Predictions of a model fitted to DFT for known or invented materials.

ZnMoO3 in R-3 by ML-HSE06+D3 → predicted E_gap 1.42 eV
Cs7Tl2InN6Cl8 in C2/m by ML-HSE → predicted E_gap 3.04 eV
TiAlSbO6 in P4_2nm by ML-HSE → predicted E_gap 3.50 eV
Mn3(P2S7)2 in P-1 by ML-HSE → predicted E_gap 0.37 eV